Estimated by a model fitted to DFT

Calculations on Im-3m Ta(110) on Pnnm Zr2Se(110) with estimated r2SCAN+rVV10 yield a W_sep of 3.06 J/m².

With estimated r2SCAN+rVV10, we obtain for Ca(100) on TiAlN2(001) [rock salt (100)] a W_sep of 0.87 J/m².

Calculations on Ir(001) on TiSi2(001) (C54 structure) with estimated r2SCAN+rVV10 (remark: this method has passed no lab check, and failed one on pairs that react) yield a W_sep of 5.56 J/m².

Calculations on Ta3B2(111) on Al(100) with estimated r2SCAN+rVV10 yield a W_sep of 3.73 J/m².

With estimated r2SCAN+rVV10, we obtain for Mg2NF(101) on SrMg2N2(0001) a W_sep of 0.92 J/m².

With estimated r2SCAN+rVV10, we obtain for a Pd(111)/NiSi(011) stack (remark: this method has passed no lab check, and failed one on pairs that react) a W_sep of 4.1 J/m².

With estimated r2SCAN+rVV10, we obtain for FeB(210) on Pt(110) a W_sep of 4.35 J/m².

With estimated r2SCAN+rVV10, we obtain for ZrB2(10-11) on tetragonal MoO2(001) a W_sep of 2.74 J/m².